# Approximate values from a learned model for real and hypothetical materials (not simulated directly)

At the ML-r2SCAN+rVV10 level, Ca4SnTe5 (P1) shows an average electron effective mass of 0.39 m₀.